Estimated by a model fitted to DFT

Within ML-predicted HSE06, the nearest-neighbour pair of substitutional La on the Hf site and the N interstitial in monoclinic HfO2 is found to have a stabilization energy of the pair in La_Hf(-1) + N_i(+1) → La_Hf–N_i(0) of 0.78 eV.
The In_Si-Si_i pair in 3C-SiC (F-43m) was studied in ML-estimated HSE06, where its neutral-state association energy equals 2.77 eV.
The N vacancy next to interstitial Cu in wurtzite GaN (P63mc) was studied in surrogate HSE06, where its stabilization energy of the pair in v_N(0) + Cu_i(+1) → v_N–Cu_i(+1) equals 1.47 eV.